Estimated by a model fitted to DFT

Calculations on the nearest-neighbour pair of Mo at a site normally held by Hf and a single F interstitial in polar orthorhombic HfO2 with estimated HSE06 (remark: shallow levels aren't counted) yield a transition level for 0/-1 relative to the VBM of 3.44 eV.

With surrogate HSE06, we obtain for B on Al's site next to a vacancy of Al in α-Al2O3 (remark: shallow levels aren't counted) a +3/+2 thermodynamic level (from VBM) of 0.17 eV.

With ML-predicted HSE06, we obtain for a nearest-neighbor pair of substitutional gallium on the carbon sublattice and substitutional fluorine on the carbon sublattice in 4H-SiC (remark: shallow levels aren't counted) a transition level above valence band (+2/+1) of 1.31 eV.